Formula  Space group  Case  Method  Result
CuNiAlF6  P-31c  -  ML-r2SCAN+U  hole mass 22.8 m_e
BaGe7P10  C2  -  ML-DFT (r2SCAN)  hole mass 0.80 m_e
As$_{15}$Ca$_5$Cd$_{10}$Nb$_2$V  P$\bar{1}$, No. 2  -  ML-DFT (r2SCAN)  hole mass 1.04 m_e
Na3Sc2PuSe6  C2/m  carriers: both  ML-HSE06 with spin-orbit coupling where it matters, averaged at 300 K, over all directions  mean hole mass in HSE06 4.8 mₑ
La2Sn4Bi2SO12  P21/c  -  ML-r2SCAN+rVV10  hole mass 1.31 m_e
CaO$_{12}$P$_3$TiY  Cc, No. 9  -  ML-r2SCAN+U  hole mass 4.7 m_e
CaMgSc4S8  P-1  -  ML-DFT (r2SCAN)  hole mass 0.87 m_e
Cs$_2$PbS$_2$  P2$_1$/c, No. 14  -  ML-r2SCAN+rVV10  hole mass 2.87 m_e
C$_7$H$_5$ScNO$_5$  P2$_1$/c, No. 14  -  ML-r2SCAN+rVV10  hole mass 10.8 m_e
C$_{13}$H$_{13}$RuN$_2$O$_5$  P2$_1$, No. 4  -  ML-r2SCAN+rVV10  hole mass 18.2 m_e
Fr3Rb9Mn4H28  P2/c  -  ML-DFT (r2SCAN)  hole mass 37 m_e
Ag$_3$PoS$_{10}$ThY$_3$  R$\bar{3}$m, No. 166  -  ML-DFT (r2SCAN)  hole mass 0.99 m_e
Ba$_2$Cd$_3$K$_6$Mo$_{12}$O$_{44}$  P1, No. 1  -  ML-r2SCAN+U  hole mass 23.7 m_e
BeCdN$_4$Si$_2$  R$\bar{3}$m, No. 166  -  ML-r2SCAN+rVV10  hole mass 1.19 m_e
C13H7CdNO5  P-1  -  ML-r2SCAN+rVV10  hole mass 9.3 m_e
BiCl$_4$Tl  Pnma, No. 62  -  ML-r2SCAN+rVV10  hole mass 2.34 m_e